A fitted model's guesses for materials that may not exist

1. In0.6875Al0.3125As/CdS on GaAs(001): ML-HSE06 with spin–orbit coupling (remark: this method failed a lab check) electron barrier from In0.6875Al0.3125As into CdS -0.44 eV
2. Tl impurity in HCP Co at T = 750 K: ML-r²SCAN intergranular segregation free energy -0.82 eV
3. ordered FeHg0.5Cd0.5 (space group Fdd2, No. 43): ML-r²SCAN, quasi-harmonic to first order direction-averaged linear expansion coefficient αL(300 K) computed with the r2SCAN functional 18.8 ×10⁻⁶ K⁻¹
4. MgCdS2 (space group R3m), Cd and Mg on each other's sites, charge: 0: ML-r²SCAN+rVV10 energy required to interchange two atoms on nearby lattice sites -0.08 eV
5. FePt3Cu2 (space group Cmmm, No. 65): ML-r²SCAN bare plasma frequency ωpl 5.18 eV
6. a-Ga26Ge12Te11S51 (at.%): ML-r²SCAN+D3 (remark: a learned potential made the glass) per-atom formation energy -0.48 eV per atom
7. Ca2InSn2P5 (space group C2221, No. 20): ML-r²SCAN formation energy per atom -0.57 eV per atom
8. Y4InN3(0001) surface (space group P63/mmc, No. 194): ML-RPBE E_ads(H) from RPBE -1.28 eV